Source of all values: a machine-learned model estimating the named method's output, not calculations or measurements. Some random noise has been added.

Entry for Cu(001) on TiO2-ended cubic perovskite-type BaTiO3(001) with B at an areal density of 12.6 nm^-2 where the two meet (remark: this method failed a lab check: a work of adhesion's change between two substrates): ML-estimated r2SCAN+rVV10 separation energy per unit area (after relaxation, impurity kept on the side that minimizes the energy) = 1.4 J/m².
For a system consisting of an overlayer of CuPd(110) on tetragonal zirconia-type HfO2(101) with F at an areal density of 3.3 nm^-2 at the buried interface (remark: not checked against measurements), the ML-estimated r2SCAN work of adhesion (energy per area to part the interface into relaxed surfaces, leaving the impurity where the energy is lower) is about 0.9 J/m2.
With exchange and correlation described by ML-estimated HSE06, the defect-pair binding energy (all species neutral, positive for attraction) for a complex of substitutional Bi on the Ge site and a substitutional Au atom at nearest-neighbour separation in Ge (Fd-3m) is about 1.1 eV.
The ML-estimated HSE06 value of the pair binding energy (energy of the isolated neutral defects minus that of the neutral pair) for the nearest-neighbour pair of Hf occupying one Ge site and an interstitial Fe atom in Ge is 1.1 eV.
In ML-estimated r2SCAN, the best-site segregation energy (interface minus semiconductor interior) associated with the amorphous Nb2O5/Si(001) interface with Bi occupying one Si site (remark: an idealized interface; a learned potential made the glass) is about -0.44 eV.
The pairwise binding energy for the Hf interstitial paired with the Ni-on-Ge substitution at nearest-neighbour distance in SiGe, ordered as zinc blende (the real alloy is random) (remark: all defects neutral), according to ML-estimated HSE06, is about 2.4 eV.
With the ML-estimated HSE06 functional, the attachment energy (one extra neutral interstitial joining a neutral cluster, positive if bound) for a single In4V defect in Si after capturing Ta at an interstitial site works out to 1.24 eV.
Evaluating the segregation energy per atom (most stable interface position minus a position inside the semiconductor) for the YGe/Si(110) interface with Be occupying one Si site (remark: an idealized interface) with ML-estimated r2SCAN gives -1.82 eV.
The segregation energy for a single N interstitial at the boundary between Si(001) and a film of amorphous Zr0.7La0.3O1.85 (remark: an idealized interface; a learned potential made the glass), according to ML-estimated r2SCAN, is about -1.29 eV.
What does ML-estimated HSE06 give for the pairwise binding energy of a defect pair in CeO2 with Co at an interstitial site next to the Hf interstitial (remark: all defects neutral)? 0.78 eV.
Applied to one P atom in place of a host La atom with a vacancy left by a missing La atom as its nearest neighbour in hexagonal La2O3, ML-estimated HSE06 gives the binding energy (separated minus paired, all defects neutral) as 4.8 eV.
This section concerns a single S interstitial as a nearest neighbour of an interstitial F atom in germanium (remark: all defects neutral), whose pair binding energy in ML-estimated HSE06 is about 0.9 eV.
In the case of the interface between Cr(110) and anti-CdI2-type Ta2C(0001) containing 0.19 ML of H (remark: not checked against measurements), the relaxed adhesion energy (work per area to split the interface, minimized over which surface keeps the impurity) from ML-estimated r2SCAN is 5.3 J/m².
The value we adopt for the ML-estimated r2SCAN interface segregation energy (referenced to the dopant inside the semiconductor, negative if the best interface site attracts it) of the YS/Si(111) interface with an extra Cr atom between lattice sites (remark: an idealized interface) is -0.7 eV.
For an overlayer of Os(0001) on NiGe(111) (MnP structure) with 12.3 S atoms per square nanometre at the buried interface (remark: not checked against measurements), the work of adhesion (energy per area to part the interface into relaxed surfaces, leaving the impurity where the energy is lower) expected from ML-estimated r2SCAN is 0.5 J/m².
